These calculated values have been blurred a little, so none is exact

Q: What does approximate DFT (r2SCAN) give for V_{Ga}-mediated Si_{Ga} diffusion in GaP (gallium phosphide) [F-43m, no. 216] (zinc-blende, 2- charge state)?
A: The migration barrier for 3D percolation is 2.22 eV.

Task: estimate the approximate DFT (r2SCAN) result for V_{Si}-mediated Ge_{Si} diffusion in TiSi2 (titanium disilicide) [Fddd, no. 70] (C54).
Answer: migration energy barrier along the [3 -1 0] direction 0.61 eV

Q: What does approximate DFT (r2SCAN) give for Sb migration by the interstitial mechanism in HfSiO4 [I41/amd] (zircon-type, charge +3)?
A: The migration energy barrier along the [0 0 1] direction is 1.87 eV.

Q: What does approximate hybrid DFT (HSE06) give for V_{Si}-mediated Sb_{Si} diffusion in SiC (silicon carbide) [F-43m, no. 216] (3C, neutral charge state, unpaired electrons: 1)?
A: The migration barrier for 3D percolation is 4.86 eV.

Task: estimate the approximate hybrid DFT (HSE06) result for S migration by the vacancy mechanism in ZnSe [F-43m] (zinc-blende, on Se's site, paired with a vacancy of Se, charge 0).
Answer: migration barrier for 3D percolation 2.55 eV

Task: estimate the approximate DFT (r2SCAN) result for F_{i} migration in HfO2 (hafnia) [Pca2_1, no. 29] (polar orthorhombic, 1- charge state).
Answer: migration energy barrier along the [1 0 0] direction 0.39 eV

Q: What does approximate hybrid DFT (HSE06) give for Ni_{i} migration in Ge (germanium) [Fd-3m, no. 227] (diamond-cubic, neutral charge state)?
A: The migration barrier for 3D percolation is 0.11 eV.

Task: estimate the approximate DFT (r2SCAN) result for N migration by the vacancy mechanism in Y2O3 [Ia-3] (bixbyite, on O's site, paired with a vacancy of O, charge -1) (remark: At the highest saddle the closed shell isn't the lowest electronic state).
Answer: migration barrier for 3D percolation 3.02 eV

Task: estimate the approximate DFT (r2SCAN) result for Cl migration by the interstitial mechanism in BN [P63/mmc] (hexagonal, charge -1).
Answer: migration energy for two-dimensional diffusion in the (0 0 1) plane 0.15 eV